The following values are all machine-learning estimates of the named functional's results, rather than calculations or measurements. Some random noise has been added.

Going by ML-estimated r2SCAN+rVV10, the interfacial work of separation for Ni(111) deposited over F at 0.42 monolayer coverage on rutile-type SnO2(100) (remark: this method failed a lab check: a work of adhesion's change between two substrates) should be 1.7 J/m2.
With the ML-estimated r2SCAN functional, the interfacial dopant segregation energy for the N interstitial in the interfacial region of amorphous Dy2O3/SiGe(001) (remark: an idealized interface; a learned potential made the glass) works out to about -1.1 eV.
With the ML-estimated r2SCAN functional, the work of separation (relaxed separated slabs minus the joined interface, per unit area, with the impurity on its preferred side) for the interface between RuAl(110) and Re-ended ReB2(0001) (rhenium diboride structure) containing Mg at a dose of 1.1e15 cm^-2 (remark: not checked against measurements) works out to 2.7 J/m².
Modelling the nearest-neighbour pair of Sb substituting for Se and interstitial W in zinc-blende ZnSe (remark: all defects neutral) with ML-estimated HSE06, one finds that the pairwise binding energy is 2.54 eV.
For the relaxed film-substrate work of separation of the Ti(0001)/rhombohedral trifluoride-type AlF3(10-10) boundary decorated with P at 7.5 atoms per nm² (remark: not checked against measurements), ML-estimated r2SCAN yields 0.64 J/m2.
This section concerns one Na atom in an interstitial position at the HfRh3/Si(111) interface (remark: an idealized interface), whose energy of segregation (dopant at the optimal interface site minus dopant in the semiconductor) in ML-estimated r2SCAN is about -1.8 eV.
The attachment energy (one extra neutral interstitial joining a neutral cluster, positive if bound) for the Ni interstitial bound to a vacancy with three Se on neighbouring lattice sites in silicon, according to ML-estimated HSE06, is 1.9 eV.
For reference, the ML-estimated r2SCAN segregation energy (final minus initial energy as the dopant leaves the semiconductor interior for the best interface site) for the V3Pd (relaxed from COD 1523039)/Si(110) interface with the Se-on-Si substitution (remark: an idealized interface) is about -1.9 eV.
For the O monovacancy and the Ni_i defect on neighbouring sites in SnO2 (P42/mnm), ML-estimated HSE06 gives the binding energy (cost of moving the two defects far apart, all species neutral) as 1.55 eV.
